Estimates from a network trained on simulations for materials that may not exist (not first-principles results).

| formula | symmetry | system | theory | remark | result |
|---|---|---|---|---|---|
| Sr4SnTe5 | I4/mmm | (001) surface | ML-r2SCAN+rVV10 | - | VBM depth below vacuum 4.39 eV |
| MgCdF₄ | I4₁/amd, #141 | - | ML-r2SCAN+rVV10 | without LO-TO splitting | highest Γ-point phonon frequency 494 cm-1 |
| Os (0001) on Y₂O₃ (110) | - | - | ML-r2SCAN+rVV10 with HSE06 band edges | - | n-type SBH 2.54 eV |
| Ruddlesden-Popper Sr₃Fe₂O₇ | - | - | ML-r2SCAN+U | without LO-TO splitting | highest Γ-point phonon frequency 541 cm-1 |
| Zn4SeS3 | P-43m | Sm on Zn's site | ML-r2SCAN with HSE06 band edges | further charges may be stable; 4f levels left out | (-/0) acceptor level above the valence band 3.06 eV |
| HgIn₂GeAs₄ | I4̄2m, #121 | (114) slab | ML-r2SCAN+rVV10 | - | surface energy σ 0.71 J m-2 |
| Sc4NBrCl4 | C2/m | - | ML-r2SCAN | - | rigidity modulus 20.2 GPa |
| Cs₂K₂TaAgSn₂S₇ | P3m1, #156 | - | ML-r2SCAN+rVV10 | - | rigidity modulus 10.3 GPa |
| Ho₁₄VSi₈Ge₇ | P1̄, #2 | - | ML-r2SCAN | - | resistivity ρ at 300 K 104 μΩ cm |
| baghdadite (Ca₃ZrSi₂O₉) | - | Nb_{Zr}, at the defect's most favorable μ limit | ML-r2SCAN with HSE06 band edges | further charges may be stable | ΔHf (EF = E_VBM + Eg/2) 0.15 eV |
| Ag₂ZnSiTe₃O | P1, #1 | - | ML-r2SCAN | - | bulk modulus 43.6 GPa |
| K₂GaAlTe₄ | I4̄2m, #121 | (111) slab | ML-r2SCAN | - | VBM depth below vacuum 4.84 eV |